Surrogate-model predictions

According to ML-HSE06, a complex of Cr at an interstitial site and one Cl atom in place of a host S atom at nearest-neighbour separation in molybdenite (MoS2) (space group P63/mmc) (remark: shallow levels aren't counted) has a ε(+1/0) measured down from the conduction band edge of 0.21 eV.

At the estimated HSE06 level, the V_O-Ni_i complex in θ-Al2O3 (remark: shallow levels aren't counted) shows a transition level below conduction band (0/-1) of 0.41 eV.

At the surrogate HSE06 level, Be on C's site next to interstitial Mn in 3C-SiC (remark: shallow levels aren't counted) shows a transition level below conduction band (0/-1) of 0.11 eV.

At the ML-predicted HSE06 level, the V_O defect with Re occupying one Zr site as its nearest neighbour in Hf0.5Zr0.5O2 in hafnia's polar orthorhombic form, with Hf and Zr in alternate (001) planes (remark: shallow levels aren't counted) shows a ε(+4/+3) measured down from the conduction band edge of 3.11 eV.